Every entry in this file is a machine-learned estimate of what the listed functional would return, not a calculated or measured result. Some random noise has been added.

Within ML-estimated DFT-HSE06, the E_bind for neutral pair from neutral constituents (energy released on pairing) for the Ga–Zn complex (Ga_Si–Zn_i) in zinc-blende SiGe (ordered alloy) comes to 1.2 eV.
Density functional theory with ML-estimated DFT-HSE06 puts the trap binding energy (last interstitial only, all species neutral, positive if trapped) for diamond cubic Si (Fd-3m) containing one hafnium atom in an interstitial position attached to the Sn3V complex at 2.0 eV.
The interstitial trapping energy (energy before capture minus energy after, neutral charge states throughout) for diamond cubic Si (Fd-3m) containing zinc at an interstitial site attached to a vacancy decorated with three Al on adjacent substitutional sites, according to ML-estimated DFT-HSE06, is 2.41 eV.
The E_bind (neutral defects, > 0 is attractive) that ML-estimated DFT-HSE06 assigns to the (P_{Ge} + W_{Ge}) complex in zinc-blende Si₀.₅Ge₀.₅ (alloy in an ordered configuration) is about 1.2 eV.
Method: ML-estimated DFT-HSE06; property: binding energy (positive means attraction) for neutral pair from neutral constituents; structure: the Br–As complex (Br_Ge–As_Ge) in diamond-cubic Ge; value: 1.21 eV.
For a system consisting of the Co–Sn complex (Co$_{\mathrm{i}}$–Sn$_{\mathrm{Ge}}$) in zinc-blende Si$_{0.5}$Ge$_{0.5}$ (alloy with ordered site occupancy), the ML-estimated DFT-HSE06 binding energy for neutral defects (positive if bound) is about 0.2 eV.
The ML-estimated DFT-HSE06 result for the E_bind for neutral defects (isolated defects minus complex) of a defect pair of interstitial Mn and a substitutional Ta dopant in diamond cubic Si is 1.66 eV.
For Cr replacing Si neighboring Ca replacing Ge in zinc-blende Si0.5Ge0.5 (F-43m, ordered alloy), the binding energy (energy cost of separating the pair) for neutral pair from neutral constituents at the ML-estimated DFT-HSE06 level of theory is about 2.3 eV.
ML-estimated DFT-HSE06 binding energy E_b (positive = bound) for neutral defects for magnesium on the germanium site next to carbon on the silicon site in zinc-blende SiGe (ordered alloy): about 1.5 eV.
The ML-estimated DFT-HSE06 result for the complex binding energy for neutral pair from neutral constituents (positive if bound) of Hf on Ge's site next to Sn on Ge's site in diamond-cubic Ge (Fd-3m) is 0.69 eV.
